Formula	Functional	Remark	Result
Ga0.6875Al0.3125As–AlSb0.6875P0.3125 heterointerface grown on InP(001)	ML-HSE06+SOC	this method failed a lab check	Ec(AlP0.3125Sb0.6875) - Ec(Al0.3125Ga0.6875As) 0.3 eV
Ge0.46875Si0.53125–Ge heterointerface grown on Si0.0625Ge0.9375(001)	ML-HSE06+SOC	this method failed a lab check	Ec(Ge) - Ec(Si0.53125Ge0.46875) 0.4 eV
In0.125Al0.875P0.25Sb0.75–Al0.4375Ga0.5625As0.8125P0.1875 heterointerface grown on InP(001)	ML-HSE06+SOC	this method failed a lab check	Ec(Al0.4375Ga0.5625As0.8125P0.1875) - Ec(In0.125Al0.875P0.25Sb0.75) -0.2 eV
GaAs0.625P0.375/GaP on Al0.3125Ga0.6875P(001)	ML-HSE06+SOC	this method failed a lab check	Ec(GaP) - Ec(GaAs0.625P0.375) 0.0 eV
In0.0625Al0.4375Ga0.5P–GaN0.0625P0.875Sb0.0625 heterointerface grown on GaAs(001)	ML-HSE06+SOC	this method failed a lab check	Ec(GaN0.0625P0.875Sb0.0625) - Ec(In0.0625Al0.4375Ga0.5P) 0.1 eV
In0.75Ga0.25As0.5P0.5–Al0.125In0.875As heterointerface grown on InP0.75Sb0.25(001)	ML-HSE06+SOC	this method failed a lab check	Ec(In0.875Al0.125As) - Ec(In0.75Ga0.25As0.5P0.5) -0.1 eV
Al0.1875Ga0.8125As/In0.0625Al0.375Ga0.5625As on In0.375Ga0.625P(001)	ML-HSE06+SOC	this method failed a lab check	Ec(In0.0625Al0.375Ga0.5625As) - Ec(Al0.1875Ga0.8125As) 0.1 eV
GaP0.4375As0.5625–Mg0.1875Zn0.8125Se heterointerface grown on GaAs(001)	ML-HSE06+SOC	this method failed a lab check	Ec(Zn0.8125Mg0.1875Se) - Ec(GaAs0.5625P0.4375) -0.1 eV
InP0.1875As0.8125–GaSb heterointerface grown on Zn0.4375Cd0.5625Se(001)	ML-HSE06+SOC	this method failed a lab check	Ec(GaSb) - Ec(InAs0.8125P0.1875) 1.0 eV
Ge–GaSb0.375As0.625 heterointerface grown on Zn0.5Cd0.5Se(001)	ML-HSE06+SOC	this method failed a lab check	Ec(GaAs0.625Sb0.375) - Ec(Ge) 0.2 eV
Sn/Si0.875Sn0.125 on InAs(110)	ML-HSE06+SOC	this method failed a lab check	Ec(Si0.875Sn0.125) - Ec(Sn) -0.6 eV
Zn0.5Hg0.5S–Hg0.1875Zn0.8125S0.5Se0.5 heterointerface grown on GaAs(110)	ML-HSE06+SOC	this method failed a lab check	Ec(Hg0.1875Zn0.8125S0.5Se0.5) - Ec(Hg0.5Zn0.5S) 0.5 eV
Cd0.875Zn0.125S–Mg0.3125Hg0.6875S heterointerface grown on InP(110)	ML-HSE06+SOC	this method failed a lab check	Ec(Hg0.6875Mg0.3125S) - Ec(Zn0.125Cd0.875S) -0.5 eV
AlP0.9375As0.0625–Cd0.5Hg0.5S heterointerface grown on GaAs(001)	ML-HSE06+SOC	this method failed a lab check	Ec(Hg0.5Cd0.5S) - Ec(AlAs0.0625P0.9375) -0.9 eV
In0.0625Al0.9375As0.25Sb0.75–ZnTe0.875S0.125 heterointerface grown on InP(001)	ML-HSE06+SOC	this method failed a lab check	Ec(ZnS0.125Te0.875) - Ec(In0.0625Al0.9375As0.25Sb0.75) 0.2 eV
In0.25Al0.6875Ga0.0625P–In0.125Ga0.875As0.5P0.5 heterointerface grown on GaAs(110)	ML-HSE06+SOC	this method failed a lab check	Ec(In0.125Ga0.875As0.5P0.5) - Ec(In0.25Al0.6875Ga0.0625P) 0.0 eV
In0.5Al0.5As0.9375P0.0625–Ga0.4375In0.5625As heterointerface grown on GaAs(001)	ML-HSE06+SOC	this method failed a lab check	Ec(In0.5625Ga0.4375As) - Ec(In0.5Al0.5As0.9375P0.0625) -0.5 eV
In0.125Al0.6875Ga0.1875N/ZnO on GaN(10−10)	ML-HSE06+SOC	this method failed a lab check	Ec(ZnO) - Ec(In0.125Al0.6875Ga0.1875N) -0.7 eV
Zn0.1875Cd0.8125Se/AlAs0.0625Sb0.9375 on GaSb(001)	ML-HSE06+SOC	this method failed a lab check	Ec(AlAs0.0625Sb0.9375) - Ec(Zn0.1875Cd0.8125Se) 1.2 eV
Ga0.75Al0.25P–Ga0.375Al0.625As heterointerface grown on GaAs(001)	ML-HSE06+SOC	this method failed a lab check	Ec(Al0.625Ga0.375As) - Ec(Al0.25Ga0.75P) 0.3 eV
InP0.1875As0.8125–In0.3125Al0.6875As0.9375P0.0625 heterointerface grown on GaAs(110)	ML-HSE06+SOC	this method failed a lab check	Ec(In0.3125Al0.6875As0.9375P0.0625) - Ec(InAs0.8125P0.1875) 0.7 eV
In0.8125Ga0.1875As0.3125P0.6875–Ga0.875In0.125As heterointerface grown on InP(001)	ML-HSE06+SOC	this method failed a lab check	Ec(In0.125Ga0.875As) - Ec(In0.8125Ga0.1875As0.3125P0.6875) -0.1 eV
In0.3125Ga0.6875As0.1875Sb0.8125–Al0.8125In0.1875Sb heterointerface grown on InAs(001)	ML-HSE06+SOC	this method failed a lab check	Ec(In0.1875Al0.8125Sb) - Ec(In0.3125Ga0.6875As0.1875Sb0.8125) 0.7 eV
Zn0.5Hg0.5Se–In0.1875Al0.25Ga0.5625Sb heterointerface grown on InP(001)	ML-HSE06+SOC	this method failed a lab check	Ec(In0.1875Al0.25Ga0.5625Sb) - Ec(Hg0.5Zn0.5Se) 1.1 eV